{"formula": "β-Al0.5Ga1.5O3/β-Al0.75In0.25GaO3 grown on β-In0.25Ga1.75O3(010)", "xc": "an ML model of a dielectric-dependent hybrid with spin–orbit coupling", "remark": "this method failed a lab check", "valence band step from β-Al0.75In0.25GaO3 to β-Al0.5Ga1.5O3 [eV]": 0.1}
{"formula": "LaAl0.25In0.75O3/Sr0.5Ca0.5ZrO3 grown on PbHfO3(001)", "xc": "an ML model of a dielectric-dependent hybrid with spin–orbit coupling", "remark": "this method failed a lab check", "valence band step from Sr0.5Ca0.5ZrO3 to LaAl0.25In0.75O3 [eV]": 0.7}
{"formula": "BiAl0.75Sc0.25O3/LaAl0.25Lu0.75O3 on CaTiO3(001)", "xc": "an ML model of a dielectric-dependent hybrid with spin–orbit coupling", "remark": "this method failed a lab check", "valence band step from LaAl0.25Lu0.75O3 to BiAl0.75Sc0.25O3 [eV]": 0.2}
{"formula": "LaLuO3/LaAl0.5Ga0.5O3 grown on Ca0.5Pb0.5Zr0.5Sn0.5O3(001)", "xc": "an ML model of a dielectric-dependent hybrid with spin–orbit coupling", "remark": "this method failed a lab check", "valence band step from LaAl0.5Ga0.5O3 to LaLuO3 [eV]": 0.3}
{"formula": "NaTaO3/K0.5Na0.5Ta0.25Nb0.75O3 grown on PbSn0.5Ti0.5O3(001)", "xc": "an ML model of a dielectric-dependent hybrid with spin–orbit coupling", "remark": "this method failed a lab check", "valence band step from K0.5Na0.5Ta0.25Nb0.75O3 to NaTaO3 [eV]": -0.2}
{"formula": "β-AlGaO3/β-Al1.5Ga0.5O3 grown on β-Al0.5Ga1.5O3(−201)", "xc": "an ML model of a dielectric-dependent hybrid with spin–orbit coupling", "remark": "this method failed a lab check", "valence band step from β-Al1.5Ga0.5O3 to β-AlGaO3 [eV]": 0.2}
{"formula": "Y0.5Bi0.5ScO3/Ba0.5Ca0.5SnO3 grown on Ca0.5Pb0.5HfO3(001)", "xc": "an ML model of a dielectric-dependent hybrid with spin–orbit coupling", "remark": "this method failed a lab check", "valence band step from Ba0.5Ca0.5SnO3 to Y0.5Bi0.5ScO3 [eV]": 1.7}
{"formula": "β-Al0.25In0.25Ga1.5O3/β-Al0.75Ga1.25O3 grown on β-Al0.25In0.25Ga1.5O3(010)", "xc": "an ML model of a dielectric-dependent hybrid with spin–orbit coupling", "remark": "this method failed a lab check", "valence band step from β-Al0.75Ga1.25O3 to β-Al0.25In0.25Ga1.5O3 [eV]": 0.0}
{"formula": "Ba0.5Pb0.5Sn0.5Ti0.5O3/SrTiO3 on BaTiO3(001)", "xc": "an ML model of a dielectric-dependent hybrid with spin–orbit coupling", "remark": "this method failed a lab check", "valence band step from SrTiO3 to Ba0.5Pb0.5Sn0.5Ti0.5O3 [eV]": 0.1}
{"formula": "SrSnO3/SrZr0.75Ti0.25O3 grown on Ba0.5Pb0.5Zr0.5Ge0.5O3(001)", "xc": "an ML model of a dielectric-dependent hybrid with spin–orbit coupling", "remark": "this method failed a lab check", "valence band step from SrZr0.75Ti0.25O3 to SrSnO3 [eV]": -0.4}
{"formula": "β-Al0.75In0.5Ga0.75O3/β-Al1.25Ga0.75O3 grown on β-Ga2O3(−201)", "xc": "an ML model of a dielectric-dependent hybrid with spin–orbit coupling", "remark": "this method failed a lab check", "valence band step from β-Al1.25Ga0.75O3 to β-Al0.75In0.5Ga0.75O3 [eV]": 0.6}
{"formula": "YScO3/CaHfO3 grown on SrTiO3(001)", "xc": "an ML model of a dielectric-dependent hybrid with spin–orbit coupling", "remark": "this method failed a lab check", "valence band step from CaHfO3 to YScO3 [eV]": 0.5}
{"formula": "β-Al1.5Ga0.5O3/β-Al0.75Ga1.25O3 grown on β-Al0.75In0.5Ga0.75O3(−201)", "xc": "an ML model of a dielectric-dependent hybrid with spin–orbit coupling", "remark": "this method failed a lab check", "valence band step from β-Al0.75Ga1.25O3 to β-Al1.5Ga0.5O3 [eV]": -0.2}
{"formula": "β-In0.25Ga1.75O3/β-AlGaO3 grown on β-Al0.75Ga1.25O3(010)", "xc": "an ML model of a dielectric-dependent hybrid with spin–orbit coupling", "remark": "this method failed a lab check", "valence band step from β-AlGaO3 to β-In0.25Ga1.75O3 [eV]": 0.0}
{"formula": "NaTaO3/PbHf0.25Sn0.75O3 on SrZr0.25Ti0.75O3(001)", "xc": "an ML model of a dielectric-dependent hybrid with spin–orbit coupling", "remark": "this method failed a lab check", "valence band step from PbHf0.25Sn0.75O3 to NaTaO3 [eV]": -0.8}
{"formula": "SrHfO3/PbHfO3 grown on PbSnO3(001)", "xc": "an ML model of a dielectric-dependent hybrid with spin–orbit coupling", "remark": "this method failed a lab check", "valence band step from PbHfO3 to SrHfO3 [eV]": -1.3}
{"formula": "PbHfO3/KTaO3 grown on LaScO3(001)", "xc": "an ML model of a dielectric-dependent hybrid with spin–orbit coupling", "remark": "this method failed a lab check", "valence band step from KTaO3 to PbHfO3 [eV]": 0.8}
{"formula": "Ba0.5Pb0.5HfO3/BiSc0.25In0.75O3 grown on BaSnO3(001)", "xc": "an ML model of a dielectric-dependent hybrid with spin–orbit coupling", "remark": "this method failed a lab check", "valence band step from BiSc0.25In0.75O3 to Ba0.5Pb0.5HfO3 [eV]": -0.3}
{"formula": "La0.5Y0.5LuO3/KTaO3 on BiAl0.75Ga0.25O3(001)", "xc": "an ML model of a dielectric-dependent hybrid with spin–orbit coupling", "remark": "this method failed a lab check", "valence band step from KTaO3 to La0.5Y0.5LuO3 [eV]": 0.8}
{"formula": "K0.5Na0.5TaO3/SrHf0.75Sn0.25O3 grown on CaTiO3(001)", "xc": "an ML model of a dielectric-dependent hybrid with spin–orbit coupling", "remark": "this method failed a lab check", "valence band step from SrHf0.75Sn0.25O3 to K0.5Na0.5TaO3 [eV]": 0.1}
{"formula": "β-Al1.5In0.5O3/β-Al0.75Ga1.25O3 on β-Al1.25In0.5Ga0.25O3(001)", "xc": "an ML model of a dielectric-dependent hybrid with spin–orbit coupling", "remark": "this method failed a lab check", "valence band step from β-Al0.75Ga1.25O3 to β-Al1.5In0.5O3 [eV]": -0.3}
{"formula": "La0.5Y0.5Al0.25Sc0.75O3/Sr0.5Pb0.5Hf0.75Sn0.25O3 grown on PbSn0.5Ti0.5O3(001)", "xc": "an ML model of a dielectric-dependent hybrid with spin–orbit coupling", "remark": "this method failed a lab check", "valence band step from Sr0.5Pb0.5Hf0.75Sn0.25O3 to La0.5Y0.5Al0.25Sc0.75O3 [eV]": -0.7}
{"formula": "SrZrO3/PbHf0.75Ti0.25O3 grown on SrTiO3(001)", "xc": "an ML model of a dielectric-dependent hybrid with spin–orbit coupling", "remark": "this method failed a lab check", "valence band step from PbHf0.75Ti0.25O3 to SrZrO3 [eV]": -1.3}
{"formula": "β-Al0.5In0.25Ga1.25O3/β-AlGaO3 grown on β-Al0.25Ga1.75O3(010)", "xc": "an ML model of a dielectric-dependent hybrid with spin–orbit coupling", "remark": "this method failed a lab check", "valence band step from β-AlGaO3 to β-Al0.5In0.25Ga1.25O3 [eV]": 0.1}
{"formula": "β-Al0.5Ga1.5O3/β-Al1.5In0.5O3 grown on β-Al0.5Ga1.5O3(−201)", "xc": "an ML model of a dielectric-dependent hybrid with spin–orbit coupling", "remark": "this method failed a lab check", "valence band step from β-Al1.5In0.5O3 to β-Al0.5Ga1.5O3 [eV]": 0.0}
{"formula": "SrSnO3/Ba0.5Pb0.5Hf0.75Sn0.25O3 grown on Sr0.5Pb0.5HfO3(001)", "xc": "an ML model of a dielectric-dependent hybrid with spin–orbit coupling", "remark": "this method failed a lab check", "valence band step from Ba0.5Pb0.5Hf0.75Sn0.25O3 to SrSnO3 [eV]": -0.9}
{"formula": "SrZrO3/LaAl0.25Sc0.75O3 grown on SrSnO3(001)", "xc": "an ML model of a dielectric-dependent hybrid with spin–orbit coupling", "remark": "this method failed a lab check", "valence band step from LaAl0.25Sc0.75O3 to SrZrO3 [eV]": -0.6}
{"formula": "LaGaO3/Y0.5Bi0.5GaO3 grown on NaNbO3(001)", "xc": "an ML model of a dielectric-dependent hybrid with spin–orbit coupling", "remark": "this method failed a lab check", "valence band step from Y0.5Bi0.5GaO3 to LaGaO3 [eV]": -1.0}
{"formula": "PbHfO3/SrSnO3 grown on La0.5Bi0.5Al0.25In0.75O3(001)", "xc": "an ML model of a dielectric-dependent hybrid with spin–orbit coupling", "remark": "this method failed a lab check", "valence band step from SrSnO3 to PbHfO3 [eV]": 1.5}
{"formula": "BaTiO3/K0.5Ag0.5Ta0.5Nb0.5O3 grown on LaScO3(001)", "xc": "an ML model of a dielectric-dependent hybrid with spin–orbit coupling", "remark": "this method failed a lab check", "valence band step from K0.5Ag0.5Ta0.5Nb0.5O3 to BaTiO3 [eV]": 0.0}
{"formula": "Sr0.5Pb0.5Sn0.5Ti0.5O3/KTa0.5Nb0.5O3 on Sr0.5Ca0.5TiO3(001)", "xc": "an ML model of a dielectric-dependent hybrid with spin–orbit coupling", "remark": "this method failed a lab check", "valence band step from KTa0.5Nb0.5O3 to Sr0.5Pb0.5Sn0.5Ti0.5O3 [eV]": 1.1}
{"formula": "Ba0.5Sr0.5HfO3/YLuO3 grown on SrZr0.75Sn0.25O3(001)", "xc": "an ML model of a dielectric-dependent hybrid with spin–orbit coupling", "remark": "this method failed a lab check", "valence band step from YLuO3 to Ba0.5Sr0.5HfO3 [eV]": -0.9}